The following values are all machine-learning estimates of the named functional's results, rather than calculations or measurements. Some random noise has been added.

In the case of the C_{Hf}-Ru_{Hf} associate in o-HfO2 (Pca21), the binding energy (positive if they attract) (between neutral defects) from ML-HSE06 is 0.7 eV.
When Te on the O site neighboring Zn on the Cu site in cuprite Cu₂O is treated with ML-HSE06, the association energy for neutral defects (energy released on pairing) is 0.1 eV.
The binding energy E$_b$ (neutral defects, positive if bound) obtained with ML-HSE06 for As on O's site next to interstitial Ni in wurtzite ZnO (P63mc) is 2.5 eV.
Method: ML-HSE06; property: association energy (neutral defects, isolated defects minus complex); structure: Cl on O's site next to interstitial F in rutile GeO2 (P42/mnm); value: 2.6 eV.
The short answer is that the ML-HSE06 association energy (energy released on pairing) for neutral pair from neutral constituents for As on Sb's site next to interstitial Cr in zinc-blende GaSb (F-43m) is 0.56 eV.
Evaluating the binding energy (positive if they attract) (between neutral defects) for the In_{Sc}–S_{O} complex in C-type Sc₂O₃ with ML-HSE06 gives about 1.1 eV.
The complex binding energy (positive means attraction) for neutral defects obtained with ML-HSE06 for N_As–Si_Al in aluminium arsenide is 0.0 eV.
For a defect pair of an Y-for-Cu substitution and a Te-for-O substitution in copper oxide Cu2O (No. 224), ML-HSE06 gives the binding energy (positive if they attract) (between neutral defects) as -0.7 eV.
For a sulfur interstitial defect complexed with substitutional platinum on the gallium site in CuAu-I ordered In0.5Ga0.5As (atomically ordered alloy), the ML-HSE06 pair binding energy for neutral defects (> 0 is attractive) is about 0.6 eV.
Going by ML-HSE06, the pairing energy for neutral defects (positive = bound) for substitutional Bi on the O site adjacent to an interstitial Mn atom (Bi_O–Mnᵢ) in hafnon (hafnium orthosilicate) should be 3.2 eV.
Within ML-HSE06, the binding energy (positive if they attract) (between neutral defects) for a fluorine interstitial defect adjacent to a vanadium interstitial defect in rutile germania comes to 4.0 eV.
For tungsten on the Te sublattice adjacent to the O_Mo substitutional defect in MoTe₂ monolayer, the ML-HSE06 complex binding energy (sum of the two neutral formation energies minus that of the neutral pair) is 1.9 eV.
